The ML-estimated Debye characteristic temperature of RuSN lies near 545 kelvin.
The ML-estimated melting point of Ag3O5 lies near 1122 kelvins.